These calculated values have been blurred a little, so none is exact

In on Ga's site next to interstitial Be in wurtzite GaN in P63mc was studied in approximate HSE, where its pair binding energy for In(Ga)^{0} + Be(i)^{2+} → (In(Ga)-Be(i))^{2+} (energy cost of separating the pair) equals 0.09 eV.
Within approximate HSE, Mg on Hf's site next to W on Hf's site in monoclinic HfO2 in P21/c is found to have a pair binding energy for EF at midgap (energy cost of separating the pair) of 1.35 eV.